## Ag<sub>2</sub>Mg<sub>2</sub>O<sub>6</sub>Te [P-1]
ML-r2SCAN shifted to the HSE06 gap results
estimated onset above band gap: 1.06 eV

## BBiHf<sub>3</sub>O<sub>16</sub>Si<sub>3</sub> [P-4m2]
ML-r2SCAN+rVV10 shifted to the HSE06 gap results
estimated onset above band gap: 0.46 eV

## cubic CaF<sub>3</sub>K
ML-r2SCAN shifted to the HSE06 gap results
estimated onset above band gap: 0.25 eV

## BaBiO<sub>4</sub>Rb [Pnma]
ML-r2SCAN+U shifted to the HSE06 gap results
estimated onset above band gap: 0.16 eV

## AcCr<sub>2</sub>GdO<sub>6</sub> [R3]
ML-r2SCAN+U shifted to the HSE06 gap results
estimated onset above band gap: 0.15 eV

## BaMgMo6S8 [P1]
ML-r2SCAN+rVV10 shifted to the HSE06 gap results
estimated onset above band gap: 0.14 eV

## BiMg<sub>2</sub>O<sub>6</sub>Tl [R3]
ML-r2SCAN shifted to the HSE06 gap results
estimated onset above band gap: 0.20 eV

## AsCu<sub>2</sub>O<sub>10</sub>RbTa<sub>2</sub> [I-4]
ML-r2SCAN shifted to the HSE06 gap results
estimated onset above band gap: 0.09 eV

## H<sub>4</sub>N<sub>6</sub>S<sub>4</sub> [P2<sub>1</sub>/c]
ML-r2SCAN+rVV10 shifted to the HSE06 gap results
estimated onset above band gap: 0.07 eV

## Ca<sub>10</sub>Ge<sub>2</sub>O<sub>20</sub>Si<sub>3</sub> [P-3m1]
ML-r2SCAN shifted to the HSE06 gap results
estimated onset above band gap: 0.44 eV

## AcAl<sub>2</sub>FeO<sub>6</sub> [R3]
ML-r2SCAN+U shifted to the HSE06 gap results
estimated onset above band gap: 0.08 eV

## Nb<sub>8</sub>O<sub>21</sub>Pb [P2/c]
ML-r2SCAN shifted to the HSE06 gap results
estimated onset above band gap: 0.36 eV

## TbInF4 [P3m1, no. 156]
ML-r2SCAN shifted to the HSE06 gap results
remark: 4f levels left out
estimated onset above band gap: 0.45 eV

## K<sub>8</sub>Ni<sub>3</sub>O<sub>8</sub> [C2/m]
ML-r2SCAN+U shifted to the HSE06 gap results
estimated onset above band gap: 0.03 eV

## La<sub>2</sub>O<sub>11</sub>Si<sub>4</sub> [C2/c]
ML-r2SCAN shifted to the HSE06 gap results
estimated onset above band gap: 0.16 eV

## S<sub>4</sub>SrTlV [P2<sub>1</sub>/m]
ML-r2SCAN+rVV10 shifted to the HSE06 gap results
estimated onset above band gap: 0.25 eV

## LiSbSnTe<sub>3</sub> [Cmcm]
ML-r2SCAN+rVV10 shifted to the HSE06 gap results
estimated onset above band gap: 0.34 eV

## F<sub>2</sub>K<sub>5</sub>O<sub>4</sub>Ta [Amm2]
ML-r2SCAN shifted to the HSE06 gap results
estimated onset above band gap: 0.74 eV

## MgY2O4 [Pmmn]
ML-r2SCAN+U shifted to the HSE06 gap results
estimated onset above band gap: 0.61 eV

## MgO<sub>6</sub>PbTi<sub>2</sub> [C2/c]
ML-r2SCAN shifted to the HSE06 gap results
estimated onset above band gap: 0.15 eV

## Cl<sub>4</sub>I<sub>2</sub>Tl<sub>2</sub>U [C2/m]
ML-r2SCAN+U shifted to the HSE06 gap results
estimated onset above band gap: 0.53 eV

## O<sub>24</sub>P<sub>6</sub>ScW<sub>3</sub> [R3]
ML-r2SCAN+U shifted to the HSE06 gap results
estimated onset above band gap: 0.09 eV

## As<sub>2</sub>CoNaO<sub>7</sub> [P1]
ML-r2SCAN+U shifted to the HSE06 gap results
estimated onset above band gap: 0.08 eV

## B<sub>5</sub>F<sub>3</sub>O<sub>7</sub>Sr [Cmc2<sub>1</sub>]
ML-r2SCAN shifted to the HSE06 gap results
estimated onset above band gap: 0.64 eV